About these data: all values are estimated by a machine-learned model of the named method and are neither calculated nor measured. Some random noise has been added.

This section concerns Sb at a site normally held by Si at the interface of SiGe(001) with an overlayer of LaGe (remark: an idealized interface), whose minimum segregation energy (interface minus semiconductor interior, at the most favourable site) in surrogate r2SCAN is -0.77 eV.
Using surrogate r2SCAN, we find that the interfacial dopant segregation energy for an interface between amorphous AlO1.29N0.14 and Si(001) containing interstitial Na (remark: an idealized interface; a learned potential made the glass) is about -2.77 eV.
Property: segregation energy per atom (most stable interface position minus a position inside the semiconductor); system: an interstitial Pd atom at the ZrSi2 (C49)/SiGe(110) interface (remark: an idealized interface); surrogate r2SCAN value: about -2.3 eV.
The short answer is that the surrogate r2SCAN energy of segregation (dopant at the optimal interface site minus dopant in the semiconductor) for the Hf interstitial placed at the W-on-Si(001) interface (remark: an idealized interface) is -3.2 eV.
In surrogate r2SCAN, the segregation energy (final minus initial energy as the dopant leaves the semiconductor interior for the best interface site) associated with the vanadium interstitial located at the SiGe(001)/Pd2Ge boundary (remark: an idealized interface) is about -1.36 eV.
System: the Cl_i defect at the interface of Nb3Ga on Ge(110) (remark: an idealized interface); functional: surrogate r2SCAN; segregation energy: -2.0 eV.
In this work, the dopant segregation energy for the Cl_i defect at the interface of Si(001) with an overlayer of YGe (remark: an idealized interface) at the surrogate r2SCAN level is -3.5 eV.
The surrogate r2SCAN functional places the interface segregation energy (lowest-energy interface site minus semiconductor bulk site) for the Re/Si(001) heterointerface hosting B occupying one Si site (remark: an idealized interface) at about -1.10 eV.
At the surrogate r2SCAN level, the segregation energy for the Ru_i defect at the interface that Ge(111) forms with Na (bcc) (remark: an idealized interface) is about -1.4 eV.
